## InNb₄Te₈ (space group Imm2, no. 44)
ML-r²SCAN+rVV10 results
formation energy: -0.54 eV/atom

## MgSiAs2 (space group I-42d), neutral Mg vacancy, Mg-rich
ML-r2SCAN results
E_f: 3.61 eV

## crystalline NbZrN₂/HfO₂ gate stack, with 7 interfacial O atoms per nm²
ML-r2SCAN results
remark: a learned potential made the glass
work of separation W_sep without relaxation: 4.44 J/m2

## a-SbTeSe (atomic ratio Sb:Te:Se = 14:35:51)
ML-r²SCAN+D3 results
remark: a learned potential made the glass
per-atom formation energy: 0.00 eV/atom

## MgNi₂P₄ (space group Fddd, no. 70)
ML-r2SCAN results
formation energy: -0.41 eV/atom

## MoRh₄Pt₃ (space group I4/mmm, no. 139)
ML-r2SCAN results
shear modulus: 132 GPa

## Mg₅Pt₂Ag (space group Immm, no. 71)
ML-r2SCAN results
estimated electronic band gap: 0.00 eV

## tetragonal NbTe₄ (111) on hexagonal WS₂ (0001)
ML-r²SCAN+rVV10 with HSE06 band edges results
remark: this method failed a lab check
n-type Schottky barrier: 0.67 eV

## interface of BaTiO₃ with Sr₀.₅Ca₀.₅Hf₀.₂₅Sn₀.₇₅O₃, (001) orientation, at the in-plane lattice constant of KNbO₃
an ML model of a dielectric-dependent hybrid + spin-orbit coupling results
remark: this method failed a lab check
valence band offset (BaTiO₃ relative to Sr₀.₅Ca₀.₅Hf₀.₂₅Sn₀.₇₅O₃): 1.00 eV

## hexagonal MoS₂ (0001) on hexagonal Li₃P (0001)
ML-r²SCAN+rVV10 with HSE06 band edges results
valence band offset (MoS₂ relative to Li₃P): -0.77 eV

## C₁₅Li₁₂N₂O₄ (space group P1̄, no. 2)
ML-r²SCAN+rVV10 results
CBM effective mass: 2.62 mₑ

## a-Si₁₅.₈Al₁₂.₅La₈.₅O₆₃.₂
ML-r²SCAN with HSE06's shift results
remark: a learned potential made the glass; this method failed a lab check
estimated E_Tauc: 6.52 eV

## a-Mg₄₂.₂Zr₉.₃O₂₄.₃N₂₄.₃
ML-r²SCAN+rVV10 results
remark: a learned potential made the glass
modulus of elasticity: 126 GPa

## single-layer HfSe₂ contacted by TiN (100)
ML-r²SCAN+rVV10 with HSE06 band edges results
remark: this method failed a lab check
n-type Schottky barrier: 0.14 eV

## interface of PbTi₀.₂₅Ge₀.₇₅O₃ with NaSbO₃, (001) orientation, at the in-plane lattice constant of NaSbO₃
an ML model of a dielectric-dependent hybrid + spin-orbit coupling results
remark: this method failed a lab check
valence band offset (PbTi₀.₂₅Ge₀.₇₅O₃ relative to NaSbO₃): 1.97 eV

## Ag₃GeI₂ (space group P3̄m1, no. 164)
ML-r²SCAN+rVV10 results
formation energy: -0.04 eV/atom